Estimated by a model fitted to DFT

alpha-Al2O3 (R-3c), Y on the Al sublattice in the first coordination shell of the Cr interstitial by estimated HSE06 -> complex binding energy with E_F at mid-gap 0.26 eV
cubic CeO2, Mg_Ce-N_i complex by surrogate HSE06 (remark: shallow levels aren't counted) -> -1/-2 thermodynamic level (from VBM) 2.66 eV
litharge-type SnO, S_O + V_O complex carrying total charge +2 by surrogate r2SCAN -> long-range migration barrier 1.84 eV
polar orthorhombic HfO2, Sc occupying one Hf site and an interstitial Fe atom on neighbouring sites by surrogate HSE06 -> binding energy of the pair in charge state +2 0.96 eV
alpha-quartz SiO2, nearest-neighbor pair of Nb substituting for Si and Ga at a Si site by ML-predicted HSE06 (remark: shallow levels aren't counted) -> -1/-2 level, VBM-referenced 6.96 eV
rock-salt ZrN, interstitial B atoms by ML-predicted r2SCAN -> rate-limiting migration barrier 1.5 eV
zinc-blende AlAs, complex of one Mo atom in place of a host Al atom and N at an interstitial site at nearest-neighbour separation by ML-HSE06 -> neutral binding energy 1.38 eV
CuAu-I ordered InGaAs2 (P-4m2), Ga monovacancy immediately neighbouring a single Ti atom replacing In, an ordered alloy by ML-estimated HSE06 (remark: shallow levels aren't counted) -> distance of the -1/-2 level below the conduction band 0.29 eV
wurtzite GaN, Sn atom occupying a Ga site paired with an extra, interstitial Li atom by ML-estimated HSE06 (remark: shallow levels aren't counted) -> transition level for +2/0 relative to the VBM 3.04 eV
ZrO2, +2 state of Co_i, monoclinic by surrogate HSE06 -> energy barrier for diffusion (excluding formation) 3.1 eV
zinc-blende ZnS, Ge on Zn's site next to Te on S's site by ML-HSE06 (remark: shallow levels aren't counted) -> transition level above valence band (+2/0) 1.66 eV
β-Si3N4, complex of Hf on the Si site and Sn on the Si site by ML-predicted HSE06 (remark: shallow levels aren't counted) -> 0/-2 ionization level above the VBM 3.99 eV